## SrBi2Ta2O9(100) (Cmc21)/Fe2O3(0001) (R-3c)
ML-r2SCAN+rVV10 results
remark: this method failed a lab check
separation work: 1.52 J m⁻²

## a-B0.9Be0.1O1.45/Ge interface
ML-r2SCAN with hybrid band edges results
remark: a learned potential made the glass; this method failed a lab check
electron injection barrier: 4.89 eV

## kesterite AgCuZnSnSe4, point defect Si_{Se}, in the growth environment that most promotes this defect
ML-r2SCAN+rVV10 with HSE06 band edges results
remark: further charges may be stable
formation energy with the Fermi level at midgap: 3.02 eV

## ScMgCo (Cmcm)
ML-DFT (r2SCAN) results
intraband plasma frequency: 3.48 eV

## CaNb2O4(100) (Pbcm)/Rh2O3(001) (Pbcn) heterostructure, coincidence cell 4
ML-r2SCAN+rVV10 with HSE06 band edges results
valence-band edge of CaNb2O4 above that of Rh2O3: 1.37 eV

## amorphous Si0.922N0.078:H (23 at.% H, 1.817 g/cm3)
ML-r2SCAN+rVV10 results
remark: a learned potential made the glass
modulus of elasticity: 61 GPa

## amorphous In0.9Ta0.1O1.6 on 4H-SiC
ML-r2SCAN with hybrid band edges results
remark: a learned potential made the glass; this method failed a lab check
electron injection barrier: -1.85 eV

## amorphous silicon-antimony-sulfur (9 at.% Si, 8 at.% Sb and 83 at.% S)
ML-r2SCAN+D3 results
remark: a learned potential made the glass
energy of formation: -0.14 eV/atom

## amorphous Ti22.4Al13.1O64.5
ML-DFT (r2SCAN) results
remark: a learned potential made the glass
low-frequency dielectric constant: 20.6

## Ti3Os2Ga (P4/mmm), (001) slab
ML-RPBE results
adsorption energy of atomic chlorine at the GGA-RPBE level: -2.11 eV

## Ce(IO3)3 (P21/c)
ML-hybrid DFT (HSE06) results
estimated bandgap energy: 3.44 eV

## Hf4C2BiSb (P-6m2), neutral point defect v_{Bi}, Bi-rich
ML-DFT (r2SCAN) results
defect formation enthalpy ΔHf: 0.72 eV

## C12H12O3S (P-1)
ML-r2SCAN+rVV10 results
estimated bandgap energy: 3.29 eV

## Ag (Fm-3m), dilute Ga solute
ML-DFT (r2SCAN) results
heat of solution with respect to the pure elemental solute: -0.03 eV

## amorphous cobalt-magnesium-boron-phosphorus (61 at.% Co, 8 at.% Mg, 21 at.% B and 10 at.% P)
ML-DFT (r2SCAN) results
remark: a learned potential made the glass; the modulus is about 15% above a fully relaxed glass's
modulus of elasticity: 170 GPa

## Fr3RbTe6Ir6 (P4/mmm)
ML-DFT (r2SCAN) results
estimated bandgap energy: 0.00 eV